Estimated by a model fitted to DFT

Pt (100) (Fm-3m) on top of TiSi2 (111) (Fddd) was studied in ML-predicted r2SCAN+rVV10, where its interface separation energy equals 4.8 J/m². TaNi3 (001) (Pmmn) on top of LaAsTe (100) (Pnma) was studied in ML-predicted r2SCAN+rVV10 (remark: this method failed a lab check: work of separation), where its interface separation energy equals 2.3 J/m². Hf (10-11) (P63/mmc) on top of CuInSe2 (103) (I-42d) was studied in ML-predicted r2SCAN+rVV10 (remark: this method failed a lab check: work of separation), where its interface separation energy equals 2.7 J/m². Within ML-predicted r2SCAN+rVV10, C (0001) (P63/mmc) on top of LaZn5 (0001) (P6/mmm) is found to have an interface separation energy of 0.6 J/m². P63/mmc AuSn(0001) on P-3m1 CaI2(0001) was studied in ML-predicted r2SCAN+rVV10 (remark: this method failed a lab check: work of separation), where its interface separation energy equals 0.3 J/m². Within ML-predicted r2SCAN+rVV10, SrSn (010) (Cmcm) on top of Sn (101) (I41/amd) is found to have an interface separation energy of 1 J/m². Within ML-predicted r2SCAN+rVV10, Fddd InOF(011) on Fm-3m LiI(111) is found to have an interface separation energy of 0.6 J/m². P63/m Si3N4(10-10) on P42/mnm ZnF2(100) was studied in ML-predicted r2SCAN+rVV10, where its interface separation energy equals 1.6 J/m². Within ML-predicted r2SCAN+rVV10, NiAl (110) (Pm-3m) on top of Cu2GeTe3 (010) (Imm2) is found to have an interface separation energy of 1.2 J/m². TiW (100) (Fd-3m) [bcc (100)] on top of LaNi2 (111) (Fd-3m) was studied in ML-predicted r2SCAN+rVV10, where its interface separation energy equals 3 J/m². LiZn (111) (Fd-3m) on top of TaB2 (10-11) (P6/mmm) was studied in ML-predicted r2SCAN+rVV10, where its interface separation energy equals 1.9 J/m². R-3m PdCoO2(01-12) on Pnma BaCeO3(001) was studied in ML-predicted r2SCAN+rVV10 (remark: this method failed a lab check: work of separation), where its interface separation energy equals 1.6 J/m².